cubic Cs7InKNa14Sb8 in Fm-3m, no. 225 by ML-r2SCAN+rVV10 and r2SCAN -> hole Fröhlich parameter αh 2.5
cubic IrRh7 in Fm-3m, no. 225 by ML-r2SCAN meta-GGA -> B 298 GPa
monoclinic BeGe4Mg3O12 in C2, no. 5 by ML-r2SCAN meta-GGA -> energy difference between the first and second conduction bands 2.4 eV
Cd3ZnS4 in P-43m by ML-r2SCAN meta-GGA -> maximum effective transverse piezoelectric stress constant of a clamped thin film 0.29 C/m2
orthorhombic GaTi2Zn2 in Cmmm, no. 65 by ML-r2SCAN meta-GGA -> E_coh per atom 3.4 eV/atom
orthorhombic B4O7V in Cmcm, no. 63, at 300 K by ML-r2SCAN+U -> κ-weighted median phonon speed 5.6 km/s
SrFeSi5O2N7 in P1 by ML-r2SCAN with spin–orbit coupling -> magnitude of the valence-band spin splitting 0.3 meV
rhombohedral N10Si3Y6 in R-3c, no. 167 by ML-r2SCAN shifted to the HSE06 gap -> predicted blueshift of the absorption onset from the bandgap 0.30 eV